formula; symmetry; system; theory; remark; result
junction between BaxPb1−xTiO3 (x = 0.5) and SrxPb1−xHfO3 (x = 0.5), pseudomorphic on NdScO3(001); -; -; an ML model of a dielectric-dependent hybrid+SOC; this method failed a lab check; CBO (Sr0.5Pb0.5HfO3 relative to Ba0.5Pb0.5TiO3) 1.48 eV
Hf1 O6 Sn1 Zr1; P-1; -; ML-DFT (r2SCAN); -; average linear thermal expansion coefficient at room temperature 4.4 ×10⁻⁶ K⁻¹
Li2 Se3 Ti1; P2_1/m; Mg_Li defect; ML-r2SCAN+rVV10 with HSE06 band edges; further charges may be stable; (+/0) level relative to the valence band maximum 0.86 eV
a-Si0.64Sc0.36O1.61N0.14; -; -; ML-r2SCAN+rVV10; a learned potential made the glass; density ρ 2.86 g/cm^3
amorphous Ge13Te79Se8; -; -; ML-r2SCAN+rVV10; a learned potential made the glass; E_form 0.07 eV atom⁻¹
Ga1 Ge1 Nb4; P4/mcc; (332) face; ML-DFT (r2SCAN); -; surface energy σ 2.32 J m-2
S1 Y5; C2/m; (001) face; ML-DFT (r2SCAN); -; WF 3.18 eV
Cu4 Ga3 Pd14 Y16; P1; -; ML-DFT (r2SCAN); -; K0 90 GPa
Ge1 O4 Te1; P2_1/m; -; ML-r2SCAN+rVV10; -; estimated E_gap 3.94 eV
Ba1 Ge2 O7 Zr1; P2_12_12_1; -; ML-DFT (r2SCAN); -; average electron effective mass 0.51 m₀
ScAu on BP(110); -; -; ML-r2SCAN with HSE06 band edges; this method failed a lab check; electron injection barrier 1.28 eV
O32 Pb1 Si15; P-4m2; -; ML-DFT (r2SCAN); -; estimated E_gap 2.91 eV